Q: What does ML-r²SCAN+rVV10 give for BaBeO2 (No. 64) (at T = 300 K)?
A: The lattice thermal conductivity at a crystallite size of 100 nm is 2.8 W m⁻¹ K⁻¹.

Task: estimate the ML-r2SCAN meta-GGA result for La2NCl (No. 166).
Answer: ratio of absorption cross-section to particle volume for a small sphere suspended in water at wavelengths of 400 to 700 nm 32 μm²/μm³

Q: What does ML-r²SCANh, of the electrons alone, at long wavelengths give for Na5Ca3Mg2Sb5 (No. 1)?
A: The refractive index anisotropy (Δn) is 0.07.

Q: What does ML-r²SCAN shifted to the HSE06 gap give for SrLa2Se2F4 (I4/mmm)?
A: The c-axis refractive index at 589 nm is 2.2.

Q: What does ML-r²SCAN with spin–orbit coupling give for Ba3SrSb2Te9 (No. 2)?
A: The energy separation of the spin-split conduction bands is 0 meV.

Task: estimate the ML-r2SCAN meta-GGA result for Ca4Mg3 (No. 148).
Answer: reflectance at 650 nm 73 %

Q: What does ML-r²SCAN+rVV10 give for Ru2InSb5 (No. 14)?
A: The magnetisation μ_0M is 0.01 T.

Q: What does ML-r²SCAN+rVV10 give for MgCuY2 (P4/nmm)?
A: The imaginary part of the dielectric constant due to interband transitions at 1.5 eV is 19.

Task: estimate the ML-r²SCAN+rVV10 result for Tm (10-11) (P63/mmc)/BAs (110) (F-43m).
Answer: interfacial dipole shift -1.5 eV

Q: What does ML-r2SCAN meta-GGA give for Sc4MgCu3 (Pmmm)?
A: The unscreened plasma energy of the conduction electrons is 4.1 eV.

Task: estimate the ML-r²SCAN with spin–orbit coupling result for RaHfS3 (C2/m).
Answer: spin-splitting strength α in the conduction band 0.000 eV Å

Task: estimate the ML-r2SCAN meta-GGA result for Ca4HfMg3 (No. 123).
Answer: D(E_F) 0.8 per eV per atom